Estimates for ideal, clean interfaces

* monoclinic HfO2(10-1) grown on SrZnF4(101): ML-r2SCAN+rVV10 work of separation 1.65 J/m²
* TaSi2(10-10) grown on Mo3B2(100): ML-r2SCAN+rVV10 work of separation 4.84 J/m²